Estimates, from a fitted model

# ML-estimated melting point [K]; ML-estimated Debye temperature Θ_D [kelvin]; ML-estimated coefficient of thermal conductivity [W/(m K)]; ML-estimated shear modulus G [GPa]; ML-estimated formation enthalpy per atom [eV per atom]
MnPdRh | 1720 340 39.8 74 -0.29
SFe₂ | 1279 370 3.15 52 -0.32
tantalum(V) iodide | 659 99 0.69 7.1 -0.47
Mg₂Ge₃ | 838 290 13.0 23.8 -0.15
Mg₂CdS₃ | 1577 290 3.64 19.0 -1.37
Tb₃Rb₁₁Br₁₈I₂ | 1008 130 0.52 6.6 -2.08
Zr5O8 | 2299 540 6.6 84 -3.44
K9Sn2SbO11 | 1322 340 1.77 25.4 -1.87